Estimated by a model fitted to DFT

Compound & Space group & Case & Functional & Remark & Result \\
\hline
monoclinic HfO2 & - & complex of Sn in place of one Hf atom and a Cr_i interstitial & ML-HSE06 & - & binding energy (positive if they attract) (between neutral defects) 0.34 eV \\
baddeleyite (ZrO2) & - & first-neighbour pair formed by the As_O substitutional defect and Ti at a site normally held by Zr & ML-estimated HSE06 & shallow levels aren't counted & +7/+5 charge-state transition energy above the VBM 0.85 eV \\
wurtzite AlN & P63mc & Sc replacing an Al atom beside Fe replacing an Al atom & ML-predicted HSE06 & shallow levels aren't counted & ε(0/-1) above the valence band maximum 3.29 eV \\
wurtzite GaN & - & interstitial Mn atom paired with Si substituting for Ga at nearest-neighbour distance & ML-HSE06 & shallow levels aren't counted & ε(+2/+1) above the valence band maximum 1.81 eV \\
InGaZnO4 & P2/m & nearest-neighbour configuration of the Lu_Ga substitutional defect and substitutional B on the Ga site, an ordered alloy & surrogate HSE06 & - & energy lowering upon pairing, B_Ga(+1) + Lu_Ga(0) → B_Ga–Lu_Ga(+1) 0.49 eV \\
4H-SiC & - & interstitial C next to Sb at a site normally held by Si & ML-predicted HSE06 & shallow levels aren't counted & ε(+2/+1) referenced to the valence band edge 1.03 eV \\
β-Ga2O3 & - & C_O-Fe_Ga pair & ML-predicted HSE06 & shallow levels aren't counted & charge transition level (0/-1) below the conduction band minimum 0.59 eV \\
h-BN & P63/mmc & Si substituting for N immediately neighbouring Sb occupying one B site & estimated HSE06 & - & pair binding energy at total charge 0 3.03 eV \\
α-Al2O3 & - & Se on O's site next to Zr on Al's site & estimated HSE06 & - & binding energy of the complex formed via Se_O(0) + Zr_Al(-1) + e⁻ → Se_O–Zr_Al(-2) 0.86 eV \\
silicon & - & Au on the Si site paired with Au at a Si site & estimated HSE06 & shallow levels aren't counted & transition level above valence band (+1/0) 0.07 eV \\
β-Si3N4 & - & one P atom in place of a host N atom as a nearest neighbour of substitutional Y on the Si site & estimated HSE06 & - & binding energy (positive if they attract) (P_N(+1) + Y_Si(0) → P_N–Y_Si(+1)) 2.03 eV \\
cubic In2O3 & - & nearest-neighbor pair of interstitial Ni and Be on the In site & surrogate HSE06 & - & binding energy (positive if they attract) (Be_In(-1) + Ni_i(+2) → Be_In–Ni_i(+1)) 1.93 eV \\
anatase TiO2 & - & Zn substituting for Ti paired with Hf at a site normally held by Ti at nearest-neighbour distance & surrogate HSE06 & - & binding energy (positive if they attract) (Hf_Ti(0) + Zn_Ti(-2) → Hf_Ti–Zn_Ti(-2)) 0.03 eV \\
α-quartz SiO2 & P3221 & single Fe atom replacing Si with a single Si vacancy as its nearest neighbour & ML-estimated HSE06 & shallow levels aren't counted & charge transition level (-3/-4) below the conduction band minimum 1.6 eV \\
Ge & - & Ni interstitial in the +2 charge state, diamond-cubic & estimated r2SCAN & - & migration barrier 0.45 eV \\
GaSb & F-43m & vacancy-assisted Zr on Ga sites (with V_Ga) carrying total charge -2, zinc-blende & ML-predicted r2SCAN & - & migration barrier 1.9 eV \\